Estimated by a model fitted to DFT

Crystal; Case; Theory; Energy gain upon Cl_O(+1) + S_O(+2) → Cl_O–S_O(+3) [eV]
α-Al2O3; Cl occupying one O site next to S at a site normally held by O; ML-estimated HSE06; -0.04